ML estimates for real and hypothetical materials (not simulated directly).

## Cs4Hf5O12 [P-3m1]
ML-DFT-r2SCAN results
hole Frohlich coupling: 5.2

## Cd3BeTe4 [I-42m]
ML-DFT-r2SCAN results
magnetic moment: 0.000 μB per atom

## Ba3Sr4Cu2Tc5O22 [C2/m]
ML-DFT-r2SCAN results
magnon bandwidth: 293 meV

## Ca2O17Y10 [Ibam]
ML-r²SCAN+rVV10 results
predicted gap slope with log volume: -2.23 eV

## BiPt4Sr3 [I4/mmm]
ML-r²SCAN+rVV10 results
absorption of a small sphere in water (400 to 700 nm): 21.2 μm²/μm³

## Cu2CaSnS4 [Pmn21]
ML-DFT-r2SCAN results
bulk over shear modulus: 3.04

## Ba5O15Ta4 [P-3c1]
ML-r²SCAN shifted to the HSE06 gap results
direct absorption at 589 nm: 0.0 per μm

## Br2HfI4Rb2 [I4/mmm]
ML-r²SCAN+rVV10 results
predicted least direct gap: 2.49 eV

## Zn5CuAg4 [P4/mmm]
ML-DFT-r2SCAN results
reflectance (650 nm): 77.7 %

## Al2In5Ga2Ag2Sn5 [P1]
ML-DFT-r2SCAN results
interband ε2 (3 eV): 9.8

## CaP5 [Pnma]
ML-DFT-r2SCAN results
lowest plasma frequency: 0.92 eV

## YCuS2 [P21/c]
ML-r²SCAN + SOC results
r2SCAN gap with the coupling: 1.47 eV

## Cu2La3O6V [P312]
ML-r²SCAN + SOC results
conduction spin splitting coefficient α: 0.0676 eV Å

## As3Zn5 [Cmmm]
ML-DFT-r2SCAN results
volume: 19.4 Å³ per atom

## Ge12Mn [Im-3m]
ML-DFT-r2SCAN results
cohesive energy: 3.61 eV/atom

## Sc2Ge2O7 [C2/m]
ML-DFT-r2SCAN results
Poisson ratio: 0.325